ML estimates (not simulated directly).

With ML-r²SCAN, we obtain for ScGe₂O₆ (I4/mcm) a cohesive energy of 5.3 eV atom⁻¹.
With ML-r2SCAN+rVV10, we obtain for ThTcBr (R-3m) a cohesive energy of 5.8 eV atom⁻¹.
With ML-r²SCAN, we obtain for BaLa3Rh2Si6 (P6/mmm) a cohesive energy of 5.3 eV atom⁻¹.
With ML-r2SCAN+rVV10, we obtain for BiSr₃O₂ (C2/m) a cohesive energy of 4.6 eV atom⁻¹.
With ML-r2SCAN+rVV10, we obtain for Pt₂NiTe₆ (P4/nmm) a cohesive energy of 3.9 eV atom⁻¹.
With ML-r2SCAN+rVV10, we obtain for AgGe2SbSe4 (Cm) a cohesive energy of 3.3 eV atom⁻¹.
With ML-r²SCAN, we obtain for TeMoO₆ (R3m) a cohesive energy of 4.5 eV atom⁻¹.
With ML-r²SCAN, we obtain for Ca3Mg5ScGa13 (P4/mmm) a cohesive energy of 2.9 eV atom⁻¹.
With ML-r²SCAN, we obtain for GaCoRh₂ (P4/mmm) a cohesive energy of 5.0 eV atom⁻¹.
Calculations on C₆H₁₅SSb (P31c) with ML-r2SCAN+rVV10 yield a cohesive energy of 3.9 eV atom⁻¹.
Calculations on Ta3Au4Ni7Si (Fm-3m) with ML-r²SCAN yield a cohesive energy of 5.2 eV atom⁻¹.
With ML-r²SCAN, we obtain for SnRb₂BrCl₃ (Imm2) a cohesive energy of 3.1 eV atom⁻¹.
With ML-r²SCAN, we obtain for Ag₃W₃Sb₂ (Amm2) a cohesive energy of 4.5 eV atom⁻¹.
Calculations on AlZnRaSbO₆ (P4₂/n) with ML-r²SCAN yield a cohesive energy of 5.0 eV atom⁻¹.
Calculations on Ga₂Zn₅Bi₄ (P2/m) with ML-r²SCAN yield a cohesive energy of 1.9 eV atom⁻¹.
With ML-r2SCAN+rVV10, we obtain for Y₂Si₃RhC (I222) a cohesive energy of 6.1 eV atom⁻¹.